* cubic Mn-Zr compound MnZr7 (Im-3m, no. 229): ML-PBEsol room-temperature resistivity 66 micro-ohm cm
* triclinic yttrium technetium oxide Y7TcO4 (P1, no. 1): ML-r2SCAN room-temperature resistivity 140 micro-ohm cm
* hexagonal titanium palladium arsenide TiPdAs (P-62m, no. 189): ML-r2SCAN room-temperature resistivity 166 micro-ohm cm
* orthorhombic niobium gallium carbide Nb3GaC (Cmcm, no. 63): ML-r2SCAN room-temperature resistivity 49 micro-ohm cm
* tetragonal Ni-In compound NiIn3 (P4/nmm, no. 129): ML-r2SCAN room-temperature resistivity 12.3 micro-ohm cm
* trigonal La4InSn2Ge6Ru3 (P3m1, no. 156): ML-r2SCAN room-temperature resistivity 71 micro-ohm cm
* Sc6Sn2CN (P4/mmm): ML-r2SCAN room-temperature resistivity 37.3 micro-ohm cm
* hexagonal Rh-Al-Bi compound Rh3Al2Bi (P-62m, no. 189): ML-PBEsol room-temperature resistivity 15.0 micro-ohm cm
* tetragonal La-Y-Ag compound LaY4Ag5 (P4/mmm, no. 123): ML-PBEsol room-temperature resistivity 27.4 micro-ohm cm
* tetragonal Sc-Cu-Ga compound ScCuGa4 (P4/mmm, no. 123): ML-PBEsol room-temperature resistivity 14.1 micro-ohm cm
* Ti3Cu3Sb4 (P3m1): ML-PBEsol+SOC room-temperature resistivity 104 micro-ohm cm
* hexagonal tantalum manganese germanide TaMn6Ge6 (P6/mmm, no. 191): ML-PBEsol room-temperature resistivity 89 micro-ohm cm
* cubic nickel magnesium oxide Ni2MgO (Fm-3m, no. 225): ML-r2SCAN room-temperature resistivity 25.0 micro-ohm cm
* MgZrGa4Mo (Amm2): ML-r2SCAN room-temperature resistivity 36.6 micro-ohm cm
* cubic Hf-Cr-Ga-Fe compound Hf2Cr2GaFe (I-43m, no. 217): ML-PBEsol room-temperature resistivity 106 micro-ohm cm
* tetragonal erbium scandium indium silicide Er6Sc2In3Si8 (P4/mnc, no. 128): ML-r2SCAN room-temperature resistivity 72 micro-ohm cm
* monoclinic Ba-Co-Tc compound Ba2Co2Tc (C2/m, no. 12): ML-r2SCAN room-temperature resistivity 118 micro-ohm cm
* cubic Mg3Ti2BeGa6Co (Fm-3m, no. 225): ML-r2SCAN room-temperature resistivity 39.8 micro-ohm cm
* HfTa2Si4Pb12N5 (Pc): ML-r2SCAN room-temperature resistivity 37.6 micro-ohm cm
* cubic Fe-Co-Ru compound Fe2CoRu (Fm-3m, no. 225): ML-r2SCAN room-temperature resistivity 7.3 micro-ohm cm
* orthorhombic hafnium tantalum phosphide HfTaP2 (Imm2, no. 44): ML-PBEsol room-temperature resistivity 26.3 micro-ohm cm
* hexagonal vanadium aluminum boride VAlB (P63/mmc, no. 194): ML-r2SCAN room-temperature resistivity 17.6 micro-ohm cm
* tetragonal Y-Pd compound Y3Pd2 (P4/mbm, no. 127): ML-PBEsol+SOC room-temperature resistivity 145 micro-ohm cm
* tetragonal Zr-Tc-Ga compound Zr3Tc2Ga (P4/mmm, no. 123): ML-r2SCAN room-temperature resistivity 19.3 micro-ohm cm
* trigonal yttrium nitride Y3N2 (P-3m1, no. 164): ML-r2SCAN room-temperature resistivity 24.1 micro-ohm cm
* MoFe14Al (Cmmm): ML-r2SCAN room-temperature resistivity 36.7 micro-ohm cm
* tetragonal Dy2Al3GaCu3Sn (P4/nmm, no. 129): ML-r2SCAN room-temperature resistivity 14.9 micro-ohm cm
* Pd4Be3P (P42/m): ML-r2SCAN room-temperature resistivity 26.7 micro-ohm cm
* tetragonal ThMo2Ge2C (P4/mmm, no. 123): ML-r2SCAN room-temperature resistivity 49 micro-ohm cm
* YScAs (Cm): ML-r2SCAN room-temperature resistivity 104 micro-ohm cm
* orthorhombic zirconium vanadium copper silicide Zr2V2Cu2Si3 (Pnma, no. 62): ML-r2SCAN room-temperature resistivity 87 micro-ohm cm
* hexagonal Yb-Pt compound Yb5Pt3 (P63/mcm, no. 193): ML-r2SCAN room-temperature resistivity 38.0 micro-ohm cm